Estimates, from a fitted model

# ML-estimated elastic constant C12 [GPa]; ML-estimated incompressibility [GPa]; ML-estimated Debye temperature [kelvin]; ML-estimated polycrystalline shear modulus [GPa]
W2TiSe8 = 22 25 169 15
Fm-3m MoN2 = 200 330 714 180
Pm-3m Al0.8Co6.32Ru0.0264W0.8536 = 170 210 456 100
MnZn2 = 67 90 344 46
Tb2C2S7 = 30 41 260 19
Zn7.7175P2.5725Co2.66 = 69 110 327 52
NiRbH3 = 21 28 257 16
Rb0.97Cs0.03LaS2 = 24 39 245 23
K3SiH7 = 10 17 322 11
Na2AsF7 = 15 23 273 11
Fe0.97Mn0.03 = 120 160 466 80
Ag0.97Au0.03 = 90 110 224 31
La0.8Ho0.2 = 22 30 150 16
Sn2Mg = 36 42 203 16
ErAsSe4 (I-4, No. 82) = 17 37 197 17
TiGeO4 (I4_1/amd, No. 141) = 120 200 614 77